Surrogate-model predictions

| formula | system | theory | complex binding energy (energy released on pairing) for neutral pair from neutral constituents [eV] |
|---|---|---|---|
| monoclinic HfO2 | complex of an aluminum-for-hafnium substitution and a beryllium-for-hafnium substitution (Al_Hf–Be_Hf) | ML-estimated HSE06 | 1.5 |